Q: What does an ML model of a dielectric-dependent hybrid + spin-orbit coupling give for NaSbO3/KxNa1−xNbO3 (x = 0.5), pseudomorphic on Ca0.5Pb0.5Zr0.5Ge0.5O3(001) (remark: this method failed a lab check)?
A: The valence band lineup (NaSbO3 measured from K0.5Na0.5NbO3) is -0.69 eV.

Task: estimate the ML-r2SCAN+rVV10 result for an orthorhombic Sr2CaY2Sb4(010) slab (Ima2, No. 46).
Answer: ionization potential 3.86 eV

Task: estimate the ML-r2SCAN+rVV10 result for amorphous In59Mo22Y19 oxide (remark: a learned potential made the glass).
Answer: formation energy per atom -2.32 eV atom⁻¹

Q: What does ML-r2SCAN give for the Si(110)–TiIr3 interface, with Se segregation?
A: The interfacial energy γ is -0.23 J/m².

Q: What does ML-HSE06 + spin-orbit coupling give for InxGa1−xN (x = 0.125)/InxGa1−xN (x = 0.1875), pseudomorphic on Al0.625Ga0.375N(10−10) (remark: this method failed a lab check)?
A: The conduction band lineup (In0.1875Ga0.8125N measured from In0.125Ga0.875N) is -0.16 eV.

Q: What does ML-r2SCAN give for monoclinic Sr2ScAlGe2Te (Cm, No. 8)?
A: The plasma frequency is 1.17 eV.

Q: What does ML-r2SCAN+rVV10 give for glassy Se-P (20 at.% P, balance Se) (remark: a learned potential made the glass)?
A: The formation energy per atom is 0.05 eV atom⁻¹.

Task: estimate the ML-HSE06 + spin-orbit coupling result for HgxZn1−xS (x = 0.5)/ZnxCd1−xSe (x = 0.25), pseudomorphic on ZnTe(001) (remark: this method failed a lab check).
Answer: conduction band lineup (Zn0.25Cd0.75Se measured from Hg0.5Zn0.5S) 0.38 eV

Q: What does ML-r2SCAN give for tetragonal Cu2MgGeSe4 (I-42m, No. 121)?
A: The average linear thermal expansion coefficient at 300 K is 9.2 ppm/K.

Q: What does ML-r2SCAN, without spin-orbit coupling, over all directions give for tetragonal AgSbO(OLa)4 (P4/m, No. 83)?
A: The average electron effective mass is 0.74 m₀.

Task: estimate the ML-r2SCAN+rVV10 result for amorphous Zn65W35 oxide (remark: a learned potential made the glass).
Answer: Young's modulus E 57 GPa

Task: estimate the ML-r2SCAN result for glassy niobium potassium oxynitride (Nb0.91K0.09O1.112N0.805) (remark: a learned potential made the glass).
Answer: static dielectric constant ε0 29.3